Estimated by a model fitted to DFT

Formula; Functional; Work of separation [J/m²]
VB2(10-11)/TaS2(0001) stack; estimated r2SCAN+rVV10; 1
I4/mmm Rb2HgO2(001) on R-3m NaYS2(0001); estimated r2SCAN+rVV10; 0.7
P2O5(100)/Rb2Te(110) stack; estimated r2SCAN+rVV10; 0.3
Pnnm NiSb2(101) on Pm-3m CoAl(100); estimated r2SCAN+rVV10; 3.7